These calculated values have been blurred a little, so none is exact

Q: What does approximate HSE06 give for O migration by the interstitial mechanism in CaF2 in Fm-3m (fluorite-type, charge 0)?
A: The migration enthalpy (in all three dimensions) is 0.56 eV.

Q: What does approximate HSE06 give for diffusing Al interstitials [+1] in CdTe in F-43m (zinc-blende)?
A: The migration barrier (in all three dimensions) is 1.06 eV.

Q: What does approximate r2SCAN give for Sb in interstitial configuration in charge state -1 in YF3 (orthorhombic) (remark: The r2SCAN search in 64 sites also met a path whose top is at only about 0.5 eV; The lowest form's or the saddle's largest moves, in the smaller cell and then in HSE06, add up to over 0.8 Å, so HSE06's value is less sure)?
A: The diffusion barrier (within the (0 1 0) plane) is 0.72 eV.

Task: estimate the approximate r2SCAN result for diffusing Ga interstitials in charge state +3 in GeO2 (rutile).
Answer: energy barrier for diffusion (excluding formation) (along [0 0 1]) 0.62 eV